A fitted model's guesses for known or invented materials

ML-HSE06+SOC run on junction between In0.625Ga0.375As and ZnS0.375Se0.625, (001) orientation, at the in-plane lattice constant of InP (remark: this method failed a lab check) finished: electron barrier from the first layer into the second = 0.66 eV
ML-r2SCAN+rVV10 and HSE06 run on triclinic Co2P4S13 in No. 1 finished: electronic permittivity = 7.96
ML-DFT-r2SCAN run on trigonal O8RbSe2Y in No. 147 (remark: without LO-TO splitting) finished: highest zone-center phonon = 960 cm⁻¹
ML-DFT-r2SCAN run on rhombohedral LaLi2O4Y in No. 166, temperature: 300 finished: mean lattice thermal conductivity with one isotope of each element at 300 K by the Boltzmann equation in r2SCAN = 5.1 W/(m K)